Surrogate-model predictions

surrogate r2SCAN+rVV10 predicts that the tetragonal Cu$_2$S(101)/tetragonal InGaP$_2$(100) [zincblende (110)] interface has a work of separation of 0.8 J/m². surrogate r2SCAN+rVV10 gives P21/c MoO2(100) on Cmcm TaB(111) a work of separation of 2.63 J/m². surrogate r2SCAN+rVV10 gives the hexagonal WN(0001)/orthorhombic SnWO$_4$(010) interface (remark: this method failed a lab check: work of separation) a work of separation of 1.45 J/m². surrogate r2SCAN+rVV10 gives Fm-3m LaBi(100) on Pm-3m Ca3BiN(110) (remark: this method failed a lab check: work of separation) a work of separation of 0.62 J/m². surrogate r2SCAN+rVV10 gives the hexagonal ScB$_2$(10-11)/cubic LaTe(100) interface a work of separation of 1.98 J/m². surrogate r2SCAN+rVV10 gives Pm-3n Nb3Sn(100) on Cmcm HfSi2(010) a work of separation of 4.17 J/m². surrogate r2SCAN+rVV10 gives the tetragonal Mo$_2$N(001)/rhombohedral HgIn(01-12) interface a work of separation of 1.95 J/m². surrogate r2SCAN+rVV10 gives the cubic HoRh(110)/tetragonal CoPt(001) interface a work of separation of 3.98 J/m². surrogate r2SCAN+rVV10 gives Ca(001) deposited on C-ended WC(0001) (remark: this method has passed no lab check, and failed one on pairs that react) a work of separation of 3.63 J/m². surrogate r2SCAN+rVV10 predicts that K(110) deposited on Nb$_2$O$_5$(110) (remark: this method failed a lab check: a work of adhesion's change between two substrates) has a work of separation of 1.35 J/m². surrogate r2SCAN+rVV10 predicts that Fm-3m TaC(100) on P42/mnm CrO2(100) has a work of separation of 2.35 J/m². surrogate r2SCAN+rVV10 gives the cubic TiN(100)/hexagonal Ho(0001) interface a work of separation of 2.47 J/m². surrogate r2SCAN+rVV10 predicts that Pm-3m Ba3SnO(100) on Immm Nb3B4(101) has a work of separation of 2.21 J/m². surrogate r2SCAN+rVV10 gives the cubic K$_2$Te(111)/trigonal GaPO$_4$(0001) interface a work of separation of 1.25 J/m². surrogate r2SCAN+rVV10 gives Fm-3m TiN(100) on Pm-3m LaZn(100) a work of separation of 1.68 J/m². surrogate r2SCAN+rVV10 gives the cubic ScB$_{12}$(110)/cubic TlCl(110) interface (remark: this method failed a lab check: work of separation) a work of separation of 1.19 J/m². surrogate r2SCAN+rVV10 gives the tetragonal TiAl(101)/tetragonal AgLaOS(001) interface (remark: this method failed a lab check: work of separation) a work of separation of 1.92 J/m². surrogate r2SCAN+rVV10 gives the cubic MgAg(111)/cubic HfIr$_3$(111) interface a work of separation of 2.99 J/m². surrogate r2SCAN+rVV10 predicts that the cubic MgPd(111)/cubic TiW(100) [bcc (100)] interface has a work of separation of 3.6 J/m². surrogate r2SCAN+rVV10 gives the hexagonal Hf$_3$Al$_3$C$_5$(0001)/cubic Au(100) interface a work of separation of 3.28 J/m². surrogate r2SCAN+rVV10 gives P6/mmm ScB2(0001) on Cmcm LaRh(001) a work of separation of 4.15 J/m². surrogate r2SCAN+rVV10 predicts that Pm-3m ScRh3(111) on Fddd TiSi2(010) has a work of separation of 4.28 J/m². surrogate r2SCAN+rVV10 gives the tetragonal MoB(001)/hexagonal CuI(11-20) interface (remark: this method failed a lab check: work of separation) a work of separation of 1.14 J/m². surrogate r2SCAN+rVV10 gives the tetragonal Hf$_3$Ge$_2$(110)/tetragonal CaCrO$_4$(101) interface (remark: this method failed a lab check: work of separation) a work of separation of 2.81 J/m².